Approximate values from a learned model for real and hypothetical materials (not first-principles results):

Task: estimate the ML-HSE06 result for UO2Br (space group Cmcm, #63).
Answer: predicted band gap 2.85 eV